R-3m B13C2(0001) on F-43m ScNiSb(110), fit 2; ML-r2SCAN+rVV10 (remark: this method failed a lab check); work of separation (WoS) 3.00 J/m2
Zn2PtSiN4 [I4_122], Li at the Zn position (Li_{Zn}); ML-DD-RSH-CAM (remark: further charges may be stable); (0/−) defect level above the top of the valence band 0.28 eV
RbNb6Se8 [P-3]; ML-r2SCAN+rVV10; bulk modulus 91 GPa
amorphous HfSiO4/Ni3Re interface, with 2 O/nm² at the interface; ML-r²SCAN (remark: a learned potential made the glass; this method failed a lab check); effective work function 4.91 eV
CdInAsS [R3m], at a temperature of 300 K; ML-r2SCAN+rVV10; lattice thermal conductivity without isotope scattering 12.8 W m-1 K-1
Zn15Fe2Ge12Au15 [P4/mmm]; ML-r²SCAN; predicted Eg 0.00 eV
C10H14O4V [P21/c]; ML-r2SCAN+rVV10; me* 16.3 m_e
YSc7Al24N32 [Cmm2]; ML-HSE06; predicted Eg 3.96 eV
P-3m1 Ta2C(10-10) on Cmc21 MoP2(021); ML-r2SCAN+rVV10 (remark: this method failed a lab check); work of separation (WoS) 4.26 J/m2
crystalline V3Mo on amorphous ZrO2; ML-r²SCAN (remark: a learned potential made the glass; this method failed a lab check); effective work function 3.72 eV
monolayer ZrS2 on Ag(110); ML-r2SCAN+rVV10 with HSE06 band edges (remark: this method failed a lab check); electron barrier height 0.29 eV
RhSbSe [P213], P on Se's site; ML-r2SCAN with HSE06 band edges (remark: further charges may be stable); (+/0) defect level above the top of the valence band 0.14 eV
body-centered cubic V, dilute Zn dopant; ML-r²SCAN; enthalpy of solution from the pure element -0.05 eV
amorphous boron-phosphorus (14 at.% B and 86 at.% P); ML-r²SCAN (remark: a learned potential made the glass); E_form -0.05 eV per atom
Mo3Ge/diamond(111) interface; ML-r2SCAN with HSE06 band edges (remark: this method failed a lab check); electron barrier height 4.19 eV
InGaAs2 [P-4m2], native Ga interstitial (Ga_{i}); ML-HSE06 (remark: further charges may be stable); (+/0) defect level above the top of the valence band 0.70 eV